ML estimates for materials that may not exist (not calculations).

As4GeMg2Sn in I-4, tin antisite on the magnesium site, at the defect's most favorable μ limit by ML-r2SCAN+rVV10 with HSE06 band edges (remark: further charges may be stable) → formation energy with Fermi level in mid gap 0.71 eV